Neural-network predictions for materials that may not exist (not first-principles results)

a-Si–Ca–Y–O (23.3 at.% Si, 8.1 at.% Ca, 5.5 at.% Y and 63 at.% O) by ML-r2SCAN+rVV10 (remark: a learned potential made the glass) → energy of formation -3.21 eV/atom
a-In–La–O–N (36.8 at.% In, 6 at.% La, 43.5 at.% O and 13.7 at.% N) by ML-r2SCAN+rVV10 (remark: a learned potential made the glass) → energy of formation -1.66 eV/atom
a-LaBCN (atomic ratio La:B:C:N = 5:26:58:11, ρ = 3.049 g/cm³) by ML-r2SCAN+rVV10 (remark: a learned potential made the glass) → energy of formation 0.20 eV/atom
a-AlTeS (atomic ratio Al:Te:S = 5:51:44) by ML-r2SCAN+rVV10 (remark: a learned potential made the glass) → energy of formation 0.02 eV/atom
a-Si–Zr–B–O (22.8 at.% Si, 7.5 at.% Zr, 3.7 at.% B and 66 at.% O) by ML-r2SCAN+rVV10 (remark: a learned potential made the glass) → energy of formation -3.05 eV/atom
a-GeSiTe (atomic ratio Ge:Si:Te = 7:49:44) by ML-r2SCAN+rVV10 (remark: a learned potential made the glass) → energy of formation 0.08 eV/atom
a-Hf–Si–Mg–Al–O–N (21.3 at.% Hf, 7.5 at.% Si, 6.7 at.% Mg, 1.9 at.% Al, 53.9 at.% O and 8.8 at.% N) by ML-r2SCAN+rVV10 (remark: a learned potential made the glass) → energy of formation -3.14 eV/atom
a-B–Ti–Al–Si–O (25.7 at.% B, 5.7 at.% Ti, 4.2 at.% Al, 2.7 at.% Si and 61.7 at.% O) by ML-r2SCAN+rVV10 (remark: a learned potential made the glass) → energy of formation -2.73 eV/atom